Fd-3m HfW2(111) on Pm-3m Ca3PN(110)
functional: ML-r²SCAN+rVV10
remark: this method failed a lab check
separation work: 2.4 J/m2